Estimates from a network trained on simulations for possibly hypothetical materials (not calculations):

ML-r2SCAN with HSE06 band edges run on ZrNi2Si2 on ZnO(10-10) (remark: this method failed a lab check) finished: n-type barrier height = -0.3 eV
ML-r2SCAN with HSE06 band edges run on TiCr2/CdZnTe2(001) interface (remark: this method failed a lab check) finished: n-type barrier height = 0.8 eV
ML-r2SCAN with HSE06 band edges run on AuCu3/CdS(10-10) interface (remark: this method failed a lab check) finished: n-type barrier height = 0.4 eV
ML-r2SCAN with HSE06 band edges run on HfOs on In2AsP(001) (remark: this method failed a lab check) finished: n-type barrier height = -0.1 eV
ML-r2SCAN with HSE06 band edges run on Co2Si/AlGaN2(10-10) interface (remark: this method failed a lab check) finished: n-type barrier height = 1.9 eV
ML-r2SCAN with HSE06 band edges run on MoB/4H-SiC(000-1) interface (remark: this method failed a lab check) finished: n-type barrier height = 1.2 eV
ML-r2SCAN with HSE06 band edges run on MoB/GaN(0001) interface (remark: this method failed a lab check) finished: n-type barrier height = 1.3 eV
ML-r2SCAN with HSE06 band edges run on V2Ga5/O-terminated diamond(001) interface (remark: this method failed a lab check) finished: n-type barrier height = 3.3 eV
ML-r2SCAN with HSE06 band edges run on LaNi3/In2AsP(001) interface (remark: this method failed a lab check) finished: n-type barrier height = -0.4 eV
ML-r2SCAN with HSE06 band edges run on YTe/CdSe(0001) interface (remark: this method failed a lab check) finished: n-type barrier height = -0.5 eV
ML-r2SCAN with HSE06 band edges run on LaSn3/AlGaN2(0001) interface (remark: this method failed a lab check) finished: n-type barrier height = 1.6 eV
ML-r2SCAN with HSE06 band edges run on YGa/H-terminated diamond(001) interface (remark: this method failed a lab check) finished: n-type barrier height = 3.5 eV